| Compound | Symmetry | System | Theory | Remark | Result |
|---|---|---|---|---|---|
| non-crystalline 71Al2O3–23La2O3–6In2O3 (mol%) | - | - | ML-r2SCAN with HSE06's shift | a learned potential made the glass; this method failed a lab check | predicted Tauc-plot optical bandgap 5.53 eV |
| ordered Al0.0625In0.75Ga0.1875P | No. 71 | - | ML-r2SCAN meta-GGA | - | optical dielectric constant calculated with r2SCAN 10.5 |
| interface between Nb3Rh and a-HfSiO4 | - | - | ML-r2SCAN meta-GGA | a learned potential made the glass; this method failed a lab check | effective work function 4.13 eV |
| SrxPb1−xHfO3 (x = 0.5)/SrZrO3 heterojunction, coherently strained to (001)-oriented SrTiO3 | - | - | an ML model of a dielectric-dependent hybrid with spin–orbit coupling | this method failed a lab check | ΔE_c (SrZrO3 relative to Sr0.5Pb0.5HfO3) 0.66 eV |
| Ga(010)/1L-ZrS3 contact | - | - | ML-r2SCAN+rVV10 with HSE06 band edges | this method failed a lab check | electron injection barrier 0.12 eV |
| MgGd4O10 | No. 2 | - | ML-HSE06 hybrid DFT | - | electronic dielectric constant 3.66 |
| NaCaP3H3Rh10 | P-6m2 | - | ML-r2SCAN meta-GGA | - | ΔE_f -0.52 eV per atom |
| MnCuAl2 | No. 123 | - | ML-r2SCAN meta-GGA | - | predicted band gap E_g 0.00 eV |
| UPtSb | No. 189 | - | ML-r2SCAN meta-GGA | - | unscreened plasma frequency 1.37 eV |
| ordered Ge0.5Si0.5P | No. 160 | temperature: 300 | ML-r2SCAN meta-GGA | - | average LTC at 300 K excluding isotope scattering, from r2SCAN Boltzmann transport calculations 64 W m⁻¹ K⁻¹ |
| LaIn3Ga2 | P6/mmm | (20-21) surface | ML-r2SCAN meta-GGA | - | electron work function 3.83 eV |
| non-crystalline Ga27As19Se54 | - | - | ML-r2SCAN with HSE06's shift | a learned potential made the glass; this method failed a lab check | predicted Tauc-plot optical bandgap 1.58 eV |